These calculated values have been blurred a little, so none is exact.

What does approximate r²SCAN give for the migration barrier in all three dimensions of interstitial O (Oᵢ) diffusion in fcc Pt? 1.43 eV.
Turning to the Y_Al–O_N center in w-AlN, the approximate HSE binding energy E_b (neutral pair from neutral constituents, isolated defects minus complex) amounts to 1.04 eV.
If approximate r²SCAN is used for the Mo(B) alloy at 600 K, the resulting lowest site segregation energy ΔE_seg is about -4.3 eV.
Note that the approximate HSE binding energy E_b (Fermi level at the host's own trapped hole's level, isolated defects minus complex) for the V_Ga–Al_Ga center in β-Ga₂O₃ (C2/m) (remark: Al_Ga–v_Ga(+1) can rearrange into a lower defect; Al_Ga–v_Ga can rearrange into a lower defect; v_Ga(+2) can rearrange into a lower defect; the host may rearrange around v_Ga(+2); v_Ga can rearrange into a lower defect) is -1.2 eV.
Q: What is the approximate HSE metastable transition level (4-/3-) below E_c for the C_B–C_B center in B1 N1 (F4̄3m) (remark: some electrons of C_B–C_B(-4) may be the host's own; C_B–C_B(-4) may not be converged)? A: about 0.94 eV.
Question: For the V_La–Al_La center in hexagonal La₂O₃ (P3̄m1) (remark: the host may rearrange around Al_La–v_La(0); Al_La–v_La can rearrange into a lower defect; the host may rearrange around v_La(0)), what is the binding energy E_b (Al_La⁰ + V_La⁰ ⇌ (Al_La-V_La)⁰, isolated defects minus complex) in approximate r²SCAN? Answer: 0.86 eV.
The approximate HSE prediction for the binding energy E_b (Sc_Hf¹⁻ + Sr_Hf⁰ ⇌ (Sc_Hf-Sr_Hf)¹⁻, isolated defects minus complex) of Sc on Hf's site next to Sr on Hf's site in HfZrO4 (Pc, an ordered alloy) is 0.15 eV.
Modelling 4H SiC(11-20) on P3221 SiO2(10-10) with approximate r2SCAN+rVV10 with HSE06 band edges, one finds that the valence band step from SiO₂ to SiC is about 3.62 eV.
In approximate r²SCAN, the total energy with the impurity replacing Si in the first atomic layer of Si minus that with it at the main interface site associated with N incorporated on Ge or Si sites at the boundary between the Ge layer and the underlying Si(111) (impurity sheet density 1.95×10¹⁴ cm⁻²) (remark: another sort of site lies lower) is about 0.4 eV.
